Approximate values: calculated results with some random noise added.

Within approximate r2SCAN meta-GGA, the segregation energy (from the interior of Si0.75Ge0.25) for the Si$_{0.75}$Ge$_{0.25}$/Si(001) heterostructure with an interfacial Ge or Si atom replaced by C (0.42×10¹⁴ cm⁻²) (remark: the alloy is an ordered stand-in) comes to about -0.1 eV.
Property: free energy of segregation to grain boundaries; system: the Sn impurity in Ta at T = 400 K; approximate r2SCAN meta-GGA value: about -0.5 eV.
Turning to the Si–Te complex (Si$_{In}$–Te$_{As}$) in CuAu-type In$_{0.5}$Ga$_{0.5}$As (compositionally ordered alloy), the approximate r2SCAN meta-GGA lowest energy found relative to the nearest pair (charge +2, 4.91 Å apart) amounts to -0.17 eV.
Within approximate r2SCAN meta-GGA, the transition level above valence band (+2/+1) for the La–Sr complex (La$_{Zr}$–Sr$_{Hf}$) in monoclinic ordered Hf$_{0.5}$Zr$_{0.5}$O$_2$ (Pc, #7, compositionally ordered alloy) (remark: the host may rearrange around La_Zr–Sr_Hf(+2); the host may rearrange around La_Zr–Sr_Hf(+1)) comes to 0.36 eV.
This section concerns the Mg–H complex (Mg$_{Si}$–H$_{i}$) in low quartz (SiO$_2$) (remark: Mg_Si–H_i(-3) is lower with its parts further apart; the host may rearrange around Mg_Si–H_i(-3); Mg_Si–H_i(-3) may not be converged), whose transition level above valence band (-1/-3) in approximate r2SCAN meta-GGA is about 6.5 eV.
If you need the conduction offset (film less substrate) for hexagonal BN(0001) on hexagonal CdSe(0001)A, approximate r2SCAN+rVV10 with HSE06 band edges gives 2.85 eV.
For the binding energy (positive if they attract) (C_S(0) + W_Mo(0) → C_S–W_Mo(0)) for the C–W complex (C$_{S}$–W$_{Mo}$) in 2H-MoS$_2$ (P6$_3$/mmc, #194), the approximate r2SCAN meta-GGA value is about -0.17 eV.
The value we adopt for the approximate r2SCAN (Ansatz, on a learned potential's structure, mesh ang: 32) segregation energy per defect of Mo Σ5(310) GB + S_i (site 1) + S_i (site 3) is about -2.12 eV.
For the segregation energy (from the interior of Si) for In in place of Ge or Si at the interface of Ge on Si(001) (1.69×10¹⁴ per cm²), the approximate HSE06 hybrid DFT value is about -0.7 eV.
Approximate HSE06 hybrid DFT predicts the binding energy (positive if they attract) (between neutral defects) for the Cl–vacancy complex (Cl$_{Te}$–V$_{Cd}$) in cubic CdTe to be 1.2 eV.
If approximate r2SCAN+rVV10 is used for a Ga(010) contact to 1L GeS (remark: the sheet didn't stay whole), the resulting unrelaxed work of separation is about 0.9 J/m².
The value we adopt for the approximate HSE06 hybrid DFT binding energy (positive if they attract) (between neutral defects) of the Ca–Mg complex (Ca$_{Al}$–Mg$_{Al}$) in sapphire (Al$_2$O$_3$) is 0.97 eV.
For the In$_{0.375}$Al$_{0.625}$As$_{0.5625}$P$_{0.4375}$/InP heterojunction (substrate: InP(001)), the electron barrier from the first layer into the second expected from approximate HSE06+SOC is about -0.49 eV.
For the Be–S complex (Be$_{Ga}$–S$_{O}$) in beta-Ga$_2$O$_3$, we find the approximate HSE06 hybrid DFT metastable transition level above valence band (+3/+2) to be about 2.38 eV.
For a system consisting of the In$_{0.5}$Al$_{0.5}$As/In$_{0.5}$Ga$_{0.5}$As(001) heterojunction with an interfacial Te_As defect (1.44×10¹⁴ cm⁻²), the approximate r2SCAN meta-GGA energy relative to the main interface site (in place of As, in the first atomic layer of In0.5Ga0.5As) is about 0.1 eV.
Our approximate r2SCAN meta-GGA estimate of the migration barrier (in all three dimensions) for C migration by the interstitial mechanism in ZrN (Fm-3m, rock-salt) is about 2.27 eV.
